Output of a DFT surrogate for possibly hypothetical materials (not calculations)

According to ML-r²SCAN+rVV10, Hf₆MgBTeS₈ (F4̄3m, cubic) has an E_f of -1.52 eV atom⁻¹.

According to ML-r2SCAN, a (100)-oriented surface of Pt₃HfO₈ (P2/m, monoclinic) has an ionization energy of 6.75 eV.